ML-r2SCAN+rVV10 gives Rh(001) on HfN(110) (rock salt structure) (remark: this method failed a lab check) a work of separation of 4.65 J m⁻².
ML-HSE06 gives C₄H₁₀AlKN₂O₇ (P2/c, monoclinic) an estimated bandgap energy of 6.56 eV.
ML-r2SCAN predicts that Sr₂CaH₆ (C2, monoclinic) has an effective mass of a hole (m*h) of 1.13 m0.
an ML model of the study of adsorption in HSE06+D4 (starting from r2SCAN's structures) gives the (221) surface of Pd3VTe4 (P-43m) a HSE06-D4 adsorption energy of OH of -0.09 eV.